Machine-learning estimates, not calculations

When the Si_O-H_i complex in β-Ga2O3 is calculated with ML-estimated HSE06 (remark: shallow levels aren't counted), the ε(+3/+1) measured down from the conduction band edge is 2 eV. We ran estimated r2SCAN on vacancy-mediated iron diffusion in Sc2O3 in Ia-3 (bixbyite, on Sc's site, paired with a vacancy of Sc, charge -3) and found that its kinetic barrier to long-range diffusion is 2.38 eV. When the nearest-neighbour configuration of a vacancy left by a missing La atom and the K_i defect in A-type La2O3 is calculated with ML-HSE06, the reaction energy gain for v_La(0) + K_i(+1) → v_La–K_i(+1) is 1.28 eV. We ran ML-r2SCAN on the N interstitial carrying total charge -1 in 3C-SiC and found that its migration energy is 2.34 eV. We ran surrogate HSE06 on a complex of substitutional carbon on the zirconium sublattice and interstitial copper in Hf0.5Zr0.5O2 in hafnia's polar orthorhombic form, with Hf and Zr in alternate (001) planes and found that its binding energy (positive if they attract) (Fermi level at the host's own trapped hole's level) is 0.62 eV. When S on As's site next to Zn on In's site in CuAu-type InGaAs2 (an ordered alloy) is calculated with ML-predicted HSE06, the binding energy with pair and constituents neutral is 1.02 eV. When diffusing Si interstitials in charge state -2 in wurtzite AlN is calculated with ML-estimated HSE06, the kinetic barrier to long-range diffusion is 1.48 eV. When the Sn_Ge-Cr_i pair in zinc-blende SiGe in F-43m (an ordered alloy) is calculated with ML-predicted HSE06, the fixed-charge binding energy for Sn_Ge(0) + Cr_i(0) → Sn_Ge–Cr_i(0) is 0.12 eV. We ran ML-estimated HSE06 on W on Hf's site next to interstitial Cr in ferroelectric orthorhombic HfO2 (remark: shallow levels aren't counted) and found that its (+3/+2) level measured from the valence band maximum is 2.71 eV. We ran ML-predicted HSE06 on substitutional S on the O site immediately neighbouring the P-on-O substitution in bixbyite In2O3 in Ia-3 and found that its complex binding energy for total charge +3 is 0.77 eV. When sodium migration by the vacancy mechanism in GaN in P63mc (wurtzite, on Ga's site, paired with a vacancy of Ga, charge -5) is calculated with ML-r2SCAN, the energy barrier for diffusion (excluding formation) is 2.24 eV. When W on the In sublattice and substitutional Ge on the Zn site side by side in crystalline InGaZnO4, with Ga and Zn ordered in rows is calculated with ML-HSE06 (remark: shallow levels aren't counted), the transition level above valence band (+5/+4) is 1.57 eV. When the first-neighbour pair formed by the N interstitial and Cu occupying one Zn site in wurtzite ZnO is calculated with estimated HSE06, the binding energy of the complex formed via Cu_Zn(0) + N_i(+2) → Cu_Zn–N_i(+2) is 0.77 eV. When Si substituting for Zr as a nearest neighbour of interstitial C in monoclinic ZrO2 is calculated with surrogate HSE06, the energy gain upon Si_Zr(0) + C_i(+2) → Si_Zr–C_i(+2) is 2.58 eV. When a nearest-neighbor pair of interstitial Be and Ge replacing a Si atom in quartz (SiO2) in P3221 is calculated with ML-HSE06 (remark: shallow levels aren't counted), the +2/+1 charge-state transition energy above the VBM is 3.9 eV. We ran ML-predicted HSE06 on the Mo_Zn-K_i complex in zinc-blende ZnS and found that its fixed-charge binding energy for Mo_Zn(0) + K_i(+1) → Mo_Zn–K_i(+1) is 0.29 eV.